Machine-learning estimates, not calculations

1. Re(0001)/La2O3(0001) interface: estimated r²SCAN+rVV10 (remark: this method failed a lab check: a work of adhesion's change between two substrates) ideal work of separation (W_sep) 1.41 J/m^2
2. P42/mnm ZnF2(110) on Fm-3m Ar(111): estimated r²SCAN+rVV10 separation work 0.15 J/m^2
3. hcp Lu(10-10)/TaN(11-20) [P-6m2]: estimated r²SCAN+rVV10 separation work 3.79 J/m^2
4. tetragonal Ti5Si4(100)/cubic Mo3Si(111): estimated r²SCAN+rVV10 separation work 4.81 J/m^2
5. Cmcm CaAg(111) on R3m KBrO3(11-20): estimated r²SCAN+rVV10 (remark: this method failed a lab check: work of separation) separation work 1.7 J/m^2
6. D0a TaNi3(100)/SiO2(101) [I-42d]: estimated r²SCAN+rVV10 (remark: this method failed a lab check: work of separation) separation work 2.43 J/m^2
7. hexagonal GaN(0001)B/rhombohedral YOF(01-12): estimated r²SCAN+rVV10 separation work 1.24 J/m^2
8. tetragonal Bi2O2Te(101)/orthorhombic SrZnO2(001): estimated r²SCAN+rVV10 separation work 0.7 J/m^2
9. tetragonal SrGa4(112)/β-Ta2N(0001): estimated r²SCAN+rVV10 separation work 3.14 J/m^2
10. cubic LaRh2(111)/tetragonal TiSb2(112): estimated r²SCAN+rVV10 separation work 3.02 J/m^2
11. Pd(111)/Mo-terminated MoB2(0001) interface: estimated r²SCAN+rVV10 (remark: this method has passed no lab check, and failed one on pairs that react) ideal work of separation (W_sep) 4.67 J/m^2
12. R-3m Sb(0001) on P3121 IrGe4(10-10): estimated r²SCAN+rVV10 separation work 0.86 J/m^2